Properties predicted by machine learning for real and hypothetical materials (not first-principles results)

crystal  space group  method  heat of formation [eV per atom]
Ce3Zr2NbGe6Mo6  #115  ML-r2SCAN  -0.50